Pd5GeBi (space group #123), (100)-oriented surface by ML-r2SCAN => E_vac − EF 4.4 eV
YRh4Sn (space group #216), migration of the rhodium vacancy, path: the easiest by ML-r²SCAN on a learned potential's paths => barrier height for migration 1.1 eV